Machine-learning estimates for materials that may not exist

Compound  Theory  Remark  Threshold voltage shift [V]
(Nb,Tm)Ox-inserted amorphous SiO2/HfO2 (inserted cations: 50% Nb, 50% Tm)  ML-r2SCAN  a learned potential made the glass; this method failed a lab check; the HfO2 is largely crystalline  -0.078
(Ga,In)Ox-inserted amorphous SiO2/HfO2 (inserted cations: 75% Ga, 25% In)  ML-r2SCAN  a learned potential made the glass; this method failed a lab check; the HfO2 is largely crystalline  0.047
(In,Mg)Ox-inserted amorphous SiO2/HfO2 (inserted cations: 50% In, 50% Mg)  ML-r2SCAN  a learned potential made the glass; this method failed a lab check; the HfO2 is largely crystalline  -0.270
(Ta,Te)Ox-inserted amorphous SiO2/HfO2 (inserted cations: 75% Ta, 25% Te)  ML-r2SCAN  a learned potential made the glass; this method failed a lab check; the HfO2 is largely crystalline  -0.527
a-SiO2/a-HfO2 interface with Be–V oxide interlayer (cation ratio 50:50, total cation dose 10.9×10¹⁴ cm⁻²)  ML-r2SCAN  a learned potential made the glass; this method failed a lab check; the HfO2 is largely crystalline  -0.007
amorphous SiO2/HfO2 with an oxide layer of 50% C and 50% W  ML-r2SCAN  a learned potential made the glass; this method failed a lab check; the HfO2 is largely crystalline  -0.342
(Sr,Tl)Ox-inserted amorphous SiO2/HfO2 (inserted cations: 75% Sr, 25% Tl)  ML-r2SCAN  a learned potential made the glass; this method failed a lab check; the HfO2 is largely crystalline  -1.190
(Ti,Sc)Ox-inserted amorphous SiO2/HfO2 (inserted cations: 75% Ti, 25% Sc)  ML-r2SCAN  a learned potential made the glass; this method failed a lab check; the HfO2 is largely crystalline  -0.066
(Mg,Ho)Ox-inserted amorphous SiO2/HfO2 (inserted cations: 50% Mg, 50% Ho)  ML-r2SCAN  a learned potential made the glass; this method failed a lab check; the HfO2 is largely crystalline  -0.335
amorphous SiO2–HfO2 dielectric stack whose gadolinium oxide interlayer contains 10.9×10¹⁴ cations per square centimetre  ML-r2SCAN  a learned potential made the glass; this method failed a lab check; the HfO2 is largely crystalline  -0.446
(Ce,Yb)Ox-inserted amorphous SiO2/HfO2 (inserted cations: 75% Ce, 25% Yb)  ML-r2SCAN  a learned potential made the glass; this method failed a lab check; the HfO2 is largely crystalline  -0.405
amorphous SiO2/HfO2 with an oxide layer of Y, at 10.9×10¹⁴ cations/cm²  ML-r2SCAN  a learned potential made the glass; this method failed a lab check; the HfO2 is largely crystalline  -0.389